Within ML-r2SCAN meta-GGA, Y<sub>2</sub>S<sub>3</sub> [R-3, #148] (at 300 K) is found to have a κ<sub>L</sub> (isotopically pure) of 5 W/(m·K).
Rb<sub>2</sub>Hf<sub>7</sub>ScN<sub>11</sub> [C2/c, #15] (at 300 K) was studied in ML-r2SCAN meta-GGA, where its κ<sub>L</sub> (isotopically pure) equals 8 W/(m·K).
KAg<sub>3</sub>S<sub>2</sub> [Fd-3m, #227] was studied in ML-r2SCAN+rVV10, where its lattice contribution to the thermal conductivity at room temperature (directional average, single isotope per element, r2SCAN + BTE) equals 0.5 W/(m·K).
PmCrWO<sub>6</sub> [P-31c, #163] (at 300 K) was studied in ML-r2SCAN+U, where its κ<sub>L</sub> (isotopically pure) equals 5 W/(m·K).